Machine-learning estimates, not calculations

HfO2 [Pca21], La on Hf's site next to interstitial K / ML-hybrid DFT (HSE06) / E_bind for (La_Hf–K_i)^{+1} formed from La_Hf^{0} + K_i^{+1} (> 0 is attractive) 0.22 eV
alpha-aluminum oxide, complex of a substitutional Zr impurity at the Al site and a substitutional K impurity at the Al site / estimated hybrid DFT (HSE06) / E_bind for EF at midgap (> 0 is attractive) 1.3 eV